AsBaLi2PSr (space group P-1), V_P defect
functional: ML-DD-RSH-CAM
remark: further charges may be stable
(0/+) donor level above the valence band: 1.68 eV

BiRhSe (space group P213), F_Se defect
functional: ML-hybrid DFT (HSE06)
remark: further charges may be stable
(0/+) donor level above the valence band: 0.68 eV

Ag2GeO3 (space group P212121), Sb on Ge's site
functional: ML-r²SCAN with HSE06 band edges
remark: further charges may be stable
(0/+) donor level above the valence band: 1.13 eV

F5RbTh (space group P21/c), V_F defect
functional: ML-hybrid DFT (HSE06)
remark: further charges may be stable
(0/+) donor level above the valence band: 7.60 eV

PrSiBO5 (space group P31), B on Si's site
functional: ML-hybrid DFT (HSE06)
remark: further charges may be stable; 4f levels left out
(0/+) donor level above the valence band: 0.85 eV

C17H13N3O (space group P-1), N_i defect
functional: ML-hybrid DFT (HSE06)
remark: further charges may be stable
(0/+) donor level above the valence band: 0.79 eV

B13CSc (space group Ima2), Ca_Sc defect
functional: ML-hybrid DFT (HSE06)
remark: further charges may be stable
(0/+) donor level above the valence band: 0.18 eV

CoMgO4Sn (space group Pm), V_O defect
functional: ML-r²SCAN with HSE06 band edges
remark: further charges may be stable
(0/+) donor level above the valence band: 1.42 eV

AlFeN2 (space group Pmc21), N_i defect
functional: ML-r²SCAN with HSE06 band edges
remark: further charges may be stable
(0/+) donor level above the valence band: 1.32 eV

Al6Ba7O18Zr (space group R-3), O_i defect
functional: ML-hybrid DFT (HSE06)
remark: further charges may be stable
(0/+) donor level above the valence band: 0.65 eV

lithium tetrafluoroaurate (space group C2/c), Te_F defect
functional: ML-r²SCAN with HSE06 band edges
remark: further charges may be stable
(0/+) donor level above the valence band: 2.16 eV

gallium phosphide (space group P63mc), Mg_Ga defect
functional: ML-PBE0
remark: further charges may be stable
(0/+) donor level above the valence band: 0.01 eV

CuGaO3SSr2 (space group P4/nmm), Ca_Sr defect
functional: ML-r²SCAN with HSE06 band edges
remark: further charges may be stable
(0/+) donor level above the valence band: 0.01 eV

tungsten trioxide (space group Ama2), Cl_O defect
functional: ML-hybrid DFT (HSE06)
remark: further charges may be stable
(0/+) donor level above the valence band: 2.86 eV

magnesium cyanamide (space group P63/mmc), Si_N defect
functional: ML-hybrid DFT (HSE06)
remark: further charges may be stable
(0/+) donor level above the valence band: 2.17 eV

Ca3WO6 (space group R-3), Er on Ca's site
functional: ML-hybrid DFT (HSE06)
remark: further charges may be stable; 4f levels left out
(0/+) donor level above the valence band: 3.94 eV

NaMgP (space group P4/nmm), interstitial P
functional: ML-hybrid DFT (HSE06)
remark: further charges may be stable
(0/+) donor level above the valence band: 0.92 eV

BiFe2Nb2Sb (space group Pm), Nb_i defect
functional: ML-r²SCAN+rVV10 with HSE06 band edges
remark: further charges may be stable
(0/+) donor level above the valence band: 1.00 eV

Mg3O2S (space group P3), S_O defect
functional: ML-r²SCAN+rVV10 with HSE06 band edges
remark: further charges may be stable
(0/+) donor level above the valence band: 0.57 eV

Bi2O5Sr2 (space group C2/m), Bi_Sr defect
functional: ML-hybrid DFT (HSE06)
remark: further charges may be stable
(0/+) donor level above the valence band: 2.73 eV

CdCu2S3SeSn (space group Cm), Sb_Sn defect
functional: ML-hybrid DFT (HSE06)
remark: further charges may be stable
(0/+) donor level above the valence band: 0.73 eV

BaBiFMg (space group P4/nmm), V_Bi defect
functional: ML-r²SCAN+rVV10 with HSE06 band edges
remark: further charges may be stable
(0/+) donor level above the valence band: 1.17 eV

rhodium(III) oxide(II), F_O defect
functional: ML-r²SCAN with HSE06 band edges
remark: further charges may be stable
(0/+) donor level above the valence band: 2.10 eV

paraelectric hexagonal GaO3Y, V_O defect
functional: ML-DD-RSH-CAM
remark: further charges may be stable
(0/+) donor level above the valence band: 4.56 eV